According to ML-r2SCAN meta-GGA, W3GaAg4O12(02-21) surface (#148) has a surface energy of 0.60 J/m².

According to ML-r2SCAN+rVV10, UMg2Rb3Se6(4 0 1) surface (#12) has a surface energy of 0.42 J/m².

According to ML-r2SCAN+U, Re2NiO8(0 0 1) surface (#12) has a surface energy of 0.16 J/m².

At the ML-r2SCAN meta-GGA level, the (1-22) surface of Ag2VAuO2F6 (P-1) shows a surface energy of 0.20 J/m².

According to ML-r2SCAN meta-GGA, FeAg2SiTe4(1 2 1) surface (#82) has a surface energy of 0.34 J/m².

According to ML-r2SCAN meta-GGA, YScC4(1 1 1) surface (#13) has a surface energy of 0.95 J/m².

At the ML-r2SCAN meta-GGA level, Fe2ThB2(1 1 0) surface (#65) shows a surface energy of 2.15 J/m².

According to ML-r2SCAN+U, CrErF6(10-10) surface (#149) has a surface energy of 0.78 J/m².

At the ML-r2SCAN+rVV10 level, NiTl2Cl4(2 0 1) surface (#11) shows a surface energy of 0.22 J/m².

According to ML-r2SCAN meta-GGA, Ga4LaCa(10-10) surface (#191) has a surface energy of 1.27 J/m².

According to ML-r2SCAN meta-GGA, WPd3Ca2(10-11) surface (#166) has a surface energy of 1.20 J/m².

According to ML-r2SCAN meta-GGA, the (310) surface of RbMn3Ru4O12 (Im-3) has a surface energy of 1.34 J/m².